{"compound": "hafnium silicide Hf₃Si₂", "space_group": "I4/mmm, no. 139", "method": "ML-r2SCAN+rVV10", "volume-specific absorption cross-section σ_abs/V of a small sphere in H₂O (400–700 nm) [μm²/μm³]": 14.2}
{"compound": "Mg-Cu-Au compound Mg₂Cu₄Au₃", "space_group": "C2/m, no. 12", "method": "ML-r2SCAN", "energy width ΔE of the hyperbolic window [eV]": 0.000}